1. Ge2Si5As [P-3m1], temperature: 300: ML-r²SCAN+D4 average lattice thermal conductivity κL at room temperature without isotope scattering (Boltzmann transport equation, r2SCAN) 39 W/m-K
2. Pd3Pb/H-terminated diamond(110) Schottky contact: ML-r²SCAN with HSE06 band edges (remark: this method failed a lab check) n-type Schottky barrier 4.86 eV
3. cubic SrF2(111)/rhombohedral CuInO2(01-12) stack, coincidence cell 2: ML-r²SCAN+rVV10 with HSE06 band edges valence band offset Ev(SrF2) − Ev(CuInO2) -4.56 eV
4. amorphous Hf63Si30Nb7 oxynitride with 5% N: ML-r2SCAN (remark: a learned potential made the glass) static dielectric constant ε0 13.6
5. α-In2Se3 monolayer (tetrahedral In down) on a NbSe2 electrode: ML-r²SCAN+rVV10 unrelaxed work of separation W_sep 0.24 J/m2
6. monoclinic Ni3Sn4(20-1)/cubic RbMnF3(110) interface: ML-r²SCAN+rVV10 with HSE06 band edges (remark: this method failed a lab check) n-type Schottky barrier 2.65 eV
7. PtMn2O6 [P321]: ML-r²SCAN+U bulk modulus B 238 GPa
8. PrCoO3 [Pnma]: ML-r²SCAN, quasi-harmonic to first order r2SCAN-calculated average linear thermal expansivity at room temperature 8.5 ppm/°C
9. InMg3N3 [Ima2], nitrogen vacancy (V_N): ML-r²SCAN with HSE06 band edges (remark: further charges may be stable) transition level ε(0/1-) measured from the VBM 2.14 eV
10. tetragonal CuGaSe2(103)/body-centered cubic W(110): ML-r²SCAN+rVV10 (remark: this method failed a lab check) work of separation (WoS) 2.69 J/m2
11. BiNi3ZrCaP [I4/mmm]: ML-r²SCAN+rVV10 bulk modulus B 105 GPa
12. CuSiO3 [Pmc21]: ML-r2SCAN ΔHf -2.06 eV/atom
13. Ta(110)/LiGaO2(100) interface: ML-r²SCAN+rVV10 (remark: this method failed a lab check) interfacial cleavage energy 2.89 J/m2
14. Al2Zn3Ag7 [P-1]: ML-r2SCAN ωp 6.69 eV
15. BaS3 [P-421m], neutral barium vacancy (V_Ba), Ba-rich limit: ML-r²SCAN+rVV10 defect formation energy 7.11 eV
16. Sb(0001)/anatase-type TiO2(101) interface: ML-r²SCAN+rVV10 (remark: this method failed a lab check) interfacial cleavage energy 0.30 J/m2